Crystal; Space group; Theory; E_form [eV per atom]
OsAg4; C2/m; ML-r2SCAN; 0.22